Ag3YbF6 (P21/c) by ML-r²SCAN+U and PBEsol+U -> static dielectric constant 10.7
PrSr2AsO6 (P2_1/c) by ML-r2SCAN -> static dielectric constant 19.2
InSb3Se6 (F-43m) by ML-r²SCAN and r²SCAN+rVV10 -> static dielectric constant 35.3
rubidium iron molybdate (P-3m1) by ML-r²SCAN+U+rVV10 and HSE06 -> static dielectric constant 8.5
bismuth trichloride (P6_3/m) by ML-r²SCAN and HSE06 -> static dielectric constant 20.6
KMnTe (Cmcm) by ML-r²SCAN and r²SCAN+rVV10 -> static dielectric constant 8.2
Sc2YNa3Se6 (C2/m) by ML-r2SCAN -> static dielectric constant 14.8
CaRaSiO3F2 (Imma) by ML-r2SCAN -> static dielectric constant 10.5